amorphous P54Zr46 oxide; ML-r²SCAN (remark: a learned potential made the glass); ε(0): 9.9
BaScBSe4 (P21/m), temperature: 300; ML-r2SCAN+rVV10; κ_L (avg., isotopically pure, 300 K, r2SCAN-BTE): 1.09 W/(m·K)
LiZnPLa4·H2La (Pna21); ML-r2SCAN+rVV10; formation energy from the elements: -0.59 eV atom⁻¹
AlP(001)/IrGe interface; ML-r²SCAN; interfacial energy: 0.93 J/m²
cubic Nb2BaO6 (Fd-3m); ML-r²SCAN; predicted bandgap energy: 2.79 eV
AlAsSb (87.5% Sb)–InAlAs (56.25% In) heterointerface on InSb(110); ML-HSE06 + spin-orbit coupling (remark: this method failed a lab check); CBM of In0.5625Al0.4375As relative to AlAs0.125Sb0.875: -1.07 eV
monoclinic Sn3BaS4 (P2_1/m), missing S atom; ML-HSE (remark: further charges may be stable); acceptor ionization energy (−1/0): 1.33 eV
GaN channel with an amorphous Sc0.7Zn0.3O1.35 dielectric; ML-r2SCAN with hybrid band edges (remark: a learned potential made the glass; this method failed a lab check); conduction-edge offset (Sc0.7Zn0.3O1.35 relative to GaN): 1.24 eV
orthorhombic ScBr2F (Immm), temperature: 300; ML-r2SCAN+rVV10; κ_L (avg., isotopically pure, 300 K, r2SCAN-BTE): 5.6 W/(m·K)
Sr0.5Pb0.5SnO3–YLuO3 heterointerface on Sr0.5Pb0.5Zr0.5Sn0.5O3(001); an ML model of a dielectric-dependent hybrid + spin-orbit coupling (remark: this method failed a lab check); VBM of Sr0.5Pb0.5SnO3 relative to YLuO3: -0.08 eV
rhombohedral NiCaO2 (R-3m); ML-r2SCAN, quasi-harmonic to first order; mean linear thermal expansion coefficient at 300 K from r2SCAN: 11.4 ×10⁻⁶ K⁻¹
tetragonal La4SrON4 (I4/mmm), migration of the O vacancy, ion charge: -2, path: the easiest; ML-r2SCAN+rVV10 on a learned potential's paths; migration barrier: 2.10 eV
AlP–AlAsP (75% P) heterointerface on GaAs(110); ML-HSE06 + spin-orbit coupling (remark: this method failed a lab check); VBM of AlP relative to AlAs0.25P0.75: -0.12 eV
orthorhombic TaTiCsO5 (Pnma); ML-r²SCAN; shear modulus G: 36.4 GPa
1L-PtSe2/Os(10-10) interface; ML-r2SCAN+rVV10; unrelaxed interfacial cleavage energy: 2.44 J/m²
trigonal ordered Ti2.5Zr2.5N2 (P-3m1), neutral missing N atom, at the N-rich extreme; ML-GGA-PBEsol; E_form: 4.31 eV
amorphous Hf0.75Al0.25O1.1N0.52; ML-r2SCAN with HSE06's shift (remark: a learned potential made the glass; this method failed a lab check); predicted Tauc gap energy E_T: 3.76 eV
cubic RuFeTiSi (F-43m), Sn replacing Si; ML-HSE (remark: further charges may be stable); acceptor ionization energy (−1/0): 1.15 eV
hexagonal Cu2Ca (P6/mmm), (10-11) surface; ML-r²SCAN; workfunction: 3.26 eV
triclinic BeCa5Cu3O9 (P-1), (01-2) surface; ML-RPBE; oxygen adsorption energy calculated with the RPBE functional: 2.11 eV
cubic TcHfK2O6 (Fm-3m), (211) surface; ML-r2SCAN+rVV10; workfunction: 4.65 eV
orthorhombic AlCa3Sb3 (Pnma), missing Ca atom; ML-HSE (remark: further charges may be stable); (0/+1) thermodynamic transition level above the valence band edge: 0.01 eV
CdSe–AlAsSb (37.5% Sb) heterointerface on InP(001); ML-HSE06 + spin-orbit coupling (remark: this method failed a lab check); VBM of CdSe relative to AlAs0.625Sb0.375: -0.81 eV
Ca0.5Pb0.5GeO3–BiInO3 heterointerface on SrTiO3(001); an ML model of a dielectric-dependent hybrid + spin-orbit coupling (remark: this method failed a lab check); VBM of Ca0.5Pb0.5GeO3 relative to BiInO3: -0.07 eV